Formula & Theory & Interface energy E$_{int}$ [J/m2] \\
\hline
Pd$_{3}$Pb on a N-terminated diamond(111) substrate & ML-r2SCAN & 4.4 \\